Note: every value here is a machine-learned estimate of the named method's result; none was calculated or measured. Some random noise has been added.

Estimated r²SCAN predicts the relaxed adhesion energy (work per area to split the interface, minimized over which surface keeps the impurity) for the indium (101)/tungsten carbide-type tantalum nitride (10-10) boundary decorated with nitrogen impurities at 8.9e14 cm⁻² (remark: not checked against measurements) to be 0.48 J/m².
For a monovacancy with one Ga and three Sn substituted in its first shell in diamond cubic Si (Fd-3m), the total association energy (energy released when the vacancy and all dopants come together, all species neutral) expected from estimated HSE is about 3.7 eV.
In this work, the interface segregation energy (lowest-energy interface site minus semiconductor bulk site) for an interface between VNi<sub>2</sub> and germanium (001) containing the beryllium-on-Ge substitution (remark: an idealized interface) at the estimated r²SCAN level is about -0.8 eV.
The pair binding energy (> 0 is attractive) for neutral pair from neutral constituents obtained with estimated HSE for a vanadium-for-silicon substitution complexed with an interstitial sodium atom in zincblende SiGe (F-43m, chemically ordered alloy) is 0.8 eV.
For reference, the estimated r²SCAN relaxed work of separation (cost per unit area of detaching the film, with the impurity on the more favourable face) for copper (111) on molybdenum diboride (10-14) with 7.1 nitrogen atoms per square nanometre where the two meet (remark: not checked against measurements) is 1.65 J/m².
The dopant segregation energy (positive if the dopant prefers the semiconductor interior to every interface site) for beryllium substituting for Ge at the interface that germanium (110) forms with niobium-germanium (remark: an idealized interface), according to estimated r²SCAN, is about -1.3 eV.
In the case of one hafnium atom in an interstitial position held at a dopant-vacancy complex of composition Se4V in diamond-cubic germanium (#227), the interstitial detachment energy (cost of moving the added interstitial far from the cluster, all species neutral) from estimated HSE is about 2.1 eV.
